All results below come from a machine-learned surrogate that estimates what the named method would give; none is a calculation or measurement. Some random noise has been added.

Going by ML-predicted r2SCAN+rVV10, the interfacial work of separation (both surfaces relaxed, impurity retained by the one that binds it more strongly) for the Co (0001)-on-WSi₂ (001) interface carrying 11.4 atoms of oxygen per square nanometre (remark: this method has passed no lab check, and failed one on pairs that react) should be 1.2 J/m^2.
ML-predicted r2SCAN+rVV10 puts the relaxed adhesion energy (work per area to split the interface, minimized over which surface keeps the impurity) for a film of TiN (001) on Mo₅Si₃ (101) with 6.7e14 atoms/cm² of sulfur at the interface (remark: this method has passed no lab check, and failed one on pairs that react) at 1.2 J/m^2.
Our ML-predicted r2SCAN+rVV10 estimate of the relaxed separation energy per unit area for an interface holding 8.7e14 atoms/cm² of hydrogen between Pb (001) and Sn-terminated Zr₂SnC (0001) (remark: this method has passed no lab check, and failed one on pairs that react) is 0.8 J/m^2.
For reference, the ML-predicted r2SCAN+rVV10 relaxed interfacial work of separation for In (101) in contact with corundum-type Al₂O₃ (0001) across an interface containing an amount of fluorine equivalent to 1.17 ML (remark: this method failed a lab check: a work of adhesion's change between two substrates) is 1.6 J/m^2.
For a system consisting of HfC (001) covered first with a sheet density of 3.5e14 oxygen atoms per cm² and then with W (110) (remark: this method has passed no lab check, and failed one on pairs that react), the ML-predicted r2SCAN+rVV10 relaxed separation energy per unit area is 2.14 J/m^2.
In ML-predicted r2SCAN+rVV10, the relaxed film-substrate work of separation associated with the interface between Pd (111) and MgAl₂O₄ (001) containing boron at 2.3 atoms per nm² (remark: this method failed a lab check: a work of adhesion's change between two substrates) is about 1.22 J/m^2.
For the Pt (111)-on-B-terminated ReB₂ (0001) interface carrying 5.9 atoms of hydrogen per square nanometre (remark: this method has passed no lab check, and failed one on pairs that react), ML-predicted r2SCAN+rVV10 gives the separation energy per unit area (after relaxation, impurity kept on the side that minimizes the energy) as 3.3 J/m^2.
The ML-predicted r2SCAN+rVV10 relaxed work of separation (cost per unit area of detaching the film, with the impurity on the more favourable face) for baddeleyite-type ZrO₂ (1̄11) covered first with 4.5 atoms of sulfur per square nanometre and then with Ir (111) (remark: this method failed a lab check: a work of adhesion's change between two substrates) is 0.3 J/m^2.
As for the Sn (100)-on-HfN (001) interface carrying boron at 0.92 monolayer coverage (remark: this method has passed no lab check, and failed one on pairs that react), the film-substrate work of separation (including relaxation, with the impurity remaining on the surface where it is more stable) with ML-predicted r2SCAN+rVV10 comes out at 1.77 J/m^2.
The predicted relaxed adhesion energy (work per area to split the interface, minimized over which surface keeps the impurity) for the Re (0001)-on-AlN (112̄0) interface carrying oxygen at an areal density of 7.5 nm^-2 (remark: this method failed its lab check), using ML-predicted r2SCAN+rVV10, is 1.5 J/m^2.
When Cr (110) deposited over sulfur at 0.83 monolayer coverage on rutile-type TiO₂ (100) (remark: not checked against measurements) is treated with ML-predicted r2SCAN meta-GGA, the interfacial work of separation (both surfaces relaxed, impurity retained by the one that binds it more strongly) is 0.04 J/m^2.
[ML-predicted r2SCAN+rVV10] The relaxed separation work (lower of the values for leaving the impurity on the film or on the substrate) for Pd (111) on La₂O₃ (0001) with an amount of sulfur equivalent to 3/4 ML trapped beneath the film (remark: this method failed a lab check: a work of adhesion's change between two substrates) is 0.72 J/m^2.
For the Re (0001)/NbN (001) interface with 5.2e14 oxygen atoms per square centimetre (remark: this method has passed no lab check, and failed one on pairs that react), the work of separation after relaxation expected from ML-predicted r2SCAN+rVV10 is about 1.8 J/m^2.
The table lists the ML-predicted r2SCAN meta-GGA relaxed work of separation (impurity left on the energetically preferred surface) for CoAl (110) on ε-TaN-type TaN (112̄0) with manganese at 0.14 monolayer coverage trapped beneath the film (remark: not checked against measurements) as 1.7 J/m^2.
Next is the In (101)-on-ZrSi₂ (001) interface carrying a sheet density of 2.7e14 fluorine atoms per cm² (remark: not checked against measurements), where ML-predicted r2SCAN meta-GGA puts the relaxed work of separation (impurity left on the energetically preferred surface) at about 0.93 J/m^2.
Our ML-predicted r2SCAN meta-GGA estimate of the work of separation after relaxation for the W (110)-on-LaScO₃ (100) interface carrying 6.6 atoms of carbon per square nanometre (remark: not checked against measurements) is about 1.4 J/m^2.
For the relaxed work of adhesion for Co (0001) deposited over 4.5 nitrogen atoms per square nanometre on Sr-terminated SrHfO₃ (101) (remark: this method failed a lab check: a work of adhesion's change between two substrates), the ML-predicted r2SCAN+rVV10 value is 1.4 J/m^2.
The ML-predicted r2SCAN+rVV10 value of the relaxed work of separation (cost per unit area of detaching the film, with the impurity on the more favourable face) for the interface between Al (001) and Ti-terminated TiB₂ (0001) containing aluminum at a coverage of 3/4 ML (remark: this method has passed no lab check, and failed one on pairs that react) is about 2.5 J/m^2.
